A fitted model's guesses for real and hypothetical materials (not calculations).

| crystal | symmetry | method | shear modulus [GPa] |
|---|---|---|---|
| Ni3Cd2Sn | R-3m | ML-r2SCAN | 55 |
| Ru$_{2}$Fe$_{2}$Ca$_{8}$O$_{13}$ | #112 | ML-r2SCAN+U | 68 |
| Sr2Rh4Ga3Sn | R-3 | ML-r2SCAN | 30.1 |
| NbTi$_{8}$Sc$_{8}$Zr | #187 | ML-r2SCAN | 37.7 |
| Na$_{3}$CrP$_{2}$O$_{8}$ | #12 | ML-r2SCAN+U | 53 |
| Ba3Mo2O9 | R-3c | ML-r2SCAN+rVV10 | 30.3 |
| PtTi$_{3}$NiB$_{7}$ | #164 | ML-r2SCAN | 164 |
| Cr$_{3}$V | #225 | ML-r2SCAN | 93 |